Machine-learning estimates, not calculations

Q: What does ML-predicted HSE06 give for the C–Cl complex (C_O–Cl_i) in monoclinic ZrO2?
A: The Eb for C_O^{-} + Cl_i^{0} ⇌ (C_O-Cl_i)^{-} (energy cost of separating the pair) is 1.33 eV.